Rb$_{5}$CsF$_{6}$ [C2/m] by ML-r2SCAN -> r2SCAN band gap before spin-orbit correction 6.5 eV
ordered Mg$_{0.5}$Zn$_{0.5}$Te$_{0.5}$S$_{0.5}$ [R3m] by ML-r2SCAN -> r2SCAN band gap before spin-orbit correction 2.1 eV
C$_{13}$H$_{16}$K$_{2}$O$_{2}$ [Cc] by ML-r2SCAN -> r2SCAN band gap before spin-orbit correction 4.0 eV
Rb$_{2}$NiPdS$_{4}$ [Fddd] by ML-r2SCAN -> r2SCAN band gap before spin-orbit correction 0.7 eV
K$_{3}$Zn(VO$_{3}$)Br$_{4}$ [Pnma] by ML-r2SCAN -> r2SCAN band gap before spin-orbit correction 3.2 eV
C$_{28}$H$_{22}$Br$_{4}$N$_{2}$Pt [P$\bar{1}$] by ML-r2SCAN -> r2SCAN band gap before spin-orbit correction 2.0 eV
LiGa(NH2)4 [P21/c] by ML-r2SCAN -> r2SCAN band gap before spin-orbit correction 3.7 eV
Be5Ge4P4C6S10N6 [P21/m] by ML-r2SCAN -> r2SCAN band gap before spin-orbit correction 2.1 eV
BaNbO$_{2}$(TaO$_{4}$) [P2$_{1}$/c] by ML-r2SCAN -> r2SCAN band gap before spin-orbit correction 3.8 eV
CdMnSeS [P3m1] by ML-r2SCAN -> r2SCAN band gap before spin-orbit correction 1.6 eV
RbKGeSe$_{2}$S [C2/m] by ML-r2SCAN -> r2SCAN band gap before spin-orbit correction 2.2 eV
KNaPaCl$_{6}$ [P1] by ML-r2SCAN -> r2SCAN band gap before spin-orbit correction 1.4 eV